None of the values below was calculated or measured; each is a machine-learned estimate of what the named method would yield. Some random noise has been added.

The ML-r2SCAN result for the interfacial segregation energy of the Lu3Si5/Si(111) heterointerface hosting the S_i defect (remark: an idealized interface) is -2.2 eV.
The ML-r2SCAN+rVV10 result for the work of separation (relaxed, with the impurity staying on whichever surface gives the lower energy) of Al3Sc(111) deposited over 1.2e15 O atoms per square centimetre on MgF2(110) (rutile structure) (remark: this method failed a lab check: a work of adhesion's change between two substrates) is 0.67 J/m².
At the ML-r2SCAN level, the relaxed work of separation (impurity left on the energetically preferred surface) for the interface between TiN(001) and polar orthorhombic hafnia-type ZrO2(100) containing an amount of H equivalent to 2/3 ML (remark: not checked against measurements) is 0.0 J/m².
At the ML-HSE06 level, the neutral-interstitial binding energy for Ge containing a single Ru interstitial attached to the dopant-decorated vacancy Si2V is 4.3 eV.
ML-r2SCAN segregation energy per atom (most stable interface position minus a position inside the semiconductor) for the Nb3Pt (relaxed from COD 1538015)/Si(001) interface with a single Ge atom replacing Si (remark: an idealized interface): -0.2 eV.
With the ML-HSE06 functional, the neutral-state binding energy for the nearest-neighbour configuration of B at an interstitial site and substitutional Co in germanium works out to 2.92 eV.
For the pair binding energy for the O vacancy and one As atom in place of a host Ga atom on neighbouring sites in Ga2O3 (remark: all defects neutral), the ML-HSE06 value is 0.41 eV.
The entry for substitutional Li on the Si site immediately neighbouring a single Zn interstitial in SiGe records the ML-HSE06 defect-pair binding energy (all species neutral, positive for attraction) as about 4.2 eV.
For a system consisting of the nearest-neighbour configuration of the Mg-on-Mo substitution and an extra Mn atom on the monolayer in monolayer MoSe2 (remark: all defects neutral), the ML-HSE06 pair binding energy is 2.3 eV.
Entry for the V(110)/fluorite-type PbF2(111) junction incorporating Al impurities at 4.4e14 cm⁻² (remark: not checked against measurements): ML-r2SCAN relaxed adhesion energy (work per area to split the interface, minimized over which surface keeps the impurity) = 1.25 J/m².
Turning to the NiAl(110)-on-Mo5Si3(101) (W5Si3 structure) interface carrying Cl at 6.7 atoms per nm² (remark: this method has passed no lab check, and failed one on pairs that react), the ML-r2SCAN+rVV10 impurity-modified work of separation amounts to 0.4 J/m2.
[ML-r2SCAN+rVV10] The work of adhesion (energy per area to part the interface into relaxed surfaces, leaving the impurity where the energy is lower) for Re(0001) in contact with zircon-type YVO4(100) across an interface containing 7.9 atoms of Cl per square nanometre (remark: this method failed a lab check: a work of adhesion's change between two substrates) is 0.4 J/m².
